amorphous Fe68Lu14Y11La7 oxide | ML-r²SCAN (remark: a learned potential made the glass) | static dielectric constant: 16.5
amorphous Mg67Ta22Ge11 oxide | ML-r²SCAN (remark: a learned potential made the glass) | static dielectric constant: 12.7
amorphous Zr$_{0.86}$B$_{0.14}$O$_{1.07}$N$_{0.57}$ | ML-r²SCAN (remark: a learned potential made the glass) | static dielectric constant: 25.7
amorphous (Ta$_{2}$O$_{5}$)$_{0.211}$(ZrO$_{2}$)$_{0.408}$(HfO$_{2}$)$_{0.276}$(Lu$_{2}$O$_{3}$)$_{0.105}$ | ML-r²SCAN (remark: a learned potential made the glass) | static dielectric constant: 19.6
amorphous Co$_{14}$Ge$_{33}$Te$_{53}$ (at.%) | ML-r²SCAN (remark: a learned potential made the glass) | static dielectric constant: 24.9
amorphous (SiO$_{2}$)$_{0.758}$(P$_{2}$O$_{5}$)$_{0.199}$(Nb$_{2}$O$_{5}$)$_{0.043}$ | ML-r²SCAN (remark: a learned potential made the glass) | static dielectric constant: 4.77
amorphous (HfO$_{2}$)$_{0.417}$(ZrO$_{2}$)$_{0.393}$(La$_{2}$O$_{3}$)$_{0.19}$ | ML-r²SCAN (remark: a learned potential made the glass) | static dielectric constant: 22.8
amorphous Si$_{0.52}$Mg$_{0.34}$B$_{0.14}$O$_{0.75}$N$_{0.56}$ | ML-r²SCAN (remark: a learned potential made the glass) | static dielectric constant: 7.8
amorphous (Bi$_{2}$O$_{3}$)$_{0.408}$(TeO$_{2}$)$_{0.592}$ | ML-r²SCAN (remark: a learned potential made the glass) | static dielectric constant: 26.5
amorphous C$_{58}$Si$_{42}$ (density 2.637 g/cm³) | ML-r²SCAN (remark: a learned potential made the glass) | static dielectric constant: 12.5
amorphous (Al$_{2}$O$_{3}$)$_{0.316}$(TiO$_{2}$)$_{0.496}$(Ta$_{2}$O$_{5}$)$_{0.188}$ | ML-r²SCAN (remark: a learned potential made the glass) | static dielectric constant: 16.3
amorphous (Al$_{2}$O$_{3}$)$_{0.526}$(La$_{2}$O$_{3}$)$_{0.228}$(TiO$_{2}$)$_{0.246}$ | ML-r²SCAN (remark: a learned potential made the glass) | static dielectric constant: 14.8
amorphous Ge$_{31}$Te$_{60}$Se$_{9}$ (at.%) | ML-r²SCAN (remark: a learned potential made the glass) | static dielectric constant: 24.3
amorphous (HfO$_{2}$)$_{0.561}$(La$_{2}$O$_{3}$)$_{0.245}$(Al$_{2}$O$_{3}$)$_{0.194}$ | ML-r²SCAN (remark: a learned potential made the glass) | static dielectric constant: 18.6
amorphous (HfO$_{2}$)$_{0.621}$(WO$_{3}$)$_{0.326}$(La$_{2}$O$_{3}$)$_{0.053}$ | ML-r²SCAN (remark: a learned potential made the glass) | static dielectric constant: 15.9
amorphous (PbO)$_{0.78}$(Ta$_{2}$O$_{5}$)$_{0.22}$ | ML-r²SCAN (remark: a learned potential made the glass) | static dielectric constant: 22.2
amorphous As24Ge13Si10Se53 | ML-r²SCAN (remark: a learned potential made the glass) | static dielectric constant: 9.4
amorphous (In$_{2}$O$_{3}$)$_{0.687}$(SiO$_{2}$)$_{0.261}$(Ga$_{2}$O$_{3}$)$_{0.052}$ | ML-r²SCAN (remark: a learned potential made the glass) | static dielectric constant: 14.1
amorphous (ZnO)$_{0.484}$(In$_{2}$O$_{3}$)$_{0.191}$(HfO$_{2}$)$_{0.242}$(Al$_{2}$O$_{3}$)$_{0.083}$ | ML-r²SCAN (remark: a learned potential made the glass) | static dielectric constant: 15.0
amorphous (SiO$_{2}$)$_{0.51}$(GeO$_{2}$)$_{0.32}$(ZnO)$_{0.17}$ | ML-r²SCAN (remark: a learned potential made the glass) | static dielectric constant: 5.48
amorphous (ZrO$_{2}$)$_{0.473}$(HfO$_{2}$)$_{0.452}$(Y$_{2}$O$_{3}$)$_{0.075}$ | ML-r²SCAN (remark: a learned potential made the glass) | static dielectric constant: 21.4
amorphous Al$_{0.72}$B$_{0.15}$Sc$_{0.13}$O$_{0.91}$N$_{0.39}$ | ML-r²SCAN (remark: a learned potential made the glass) | static dielectric constant: 9.8
amorphous Al$_{0.63}$Si$_{0.37}$O$_{0.91}$N$_{0.51}$ | ML-r²SCAN (remark: a learned potential made the glass) | static dielectric constant: 8.3
amorphous Bi$_{37}$Te$_{45}$Se$_{18}$ (at.%) | ML-r²SCAN (remark: a learned potential made the glass) | static dielectric constant: 34.7